Calculated results with some random noise added

approximate r2SCAN predicts that Sc migration by the vacancy mechanism in BAs in F-43m (zinc-blende, on B's site, paired with a vacancy of B, charge -3) has a 3D migration barrier of 3.47 eV. approximate r2SCAN predicts that $\mathrm{Al_{i}}$ diffusion in zinc-blende gallium(III) arsenide (q=+1) has a 3D migration barrier of 1.57 eV. approximate r2SCAN gives $\mathrm{Be_{i}}$ diffusion in rhombohedral yttrium oxide fluoride (q=+2) a migration barrier within the (0 0 1) plane of 1.3 eV. approximate r2SCAN predicts that $\mathrm{Au_{i}}$ diffusion in polar orthorhombic hafnium dioxide (q=+3) has a migration barrier along [0 0 1] of 1.67 eV. approximate r2SCAN gives W migration by the vacancy mechanism in TiN in Fm-3m (rock-salt, on Ti's site, paired with a vacancy of Ti) a 3D migration barrier of 4.32 eV. approximate r2SCAN predicts that the Sc–vacancy pair moving on the Zn sublattice in zinc-blende ZnS (q=-1) has a 3D migration barrier of 1.76 eV. approximate r2SCAN predicts that $\mathrm{Pd_{i}}$ diffusion in bulk 2H-tungsten(IV) selenide (q=0) has a migration barrier within the (0 0 1) plane of 0.98 eV. approximate r2SCAN predicts that Mg migration by the vacancy mechanism in Ag in Fm-3m (fcc, on Ag's site, paired with a vacancy of Ag) has a 3D migration barrier of 0.26 eV. approximate HSE06 predicts that $\mathrm{Pd_{i}}$ diffusion in garnet Y$_{3}$Al$_{5}$O$_{12}$ (q=+2) has a 3D migration barrier of 0.82 eV. approximate r2SCAN predicts that $\mathrm{Ar_{i}}$ diffusion in zinc-blende ZnSe (q=0) has a 3D migration barrier of 0.45 eV. approximate HSE06 gives Cl migration by the vacancy mechanism in ZrO2 in P21/c (monoclinic, on O's site, paired with a vacancy of O, charge +1) (remark: At the highest saddle the closed shell isn't the lowest electronic state) a migration barrier within the (1 0 0) plane of 2.47 eV. approximate HSE06 gives $\mathrm{S_{i}}$ diffusion in β-trisilicon tetranitride (q=-2) a migration barrier along [0 0 1] of 0.44 eV.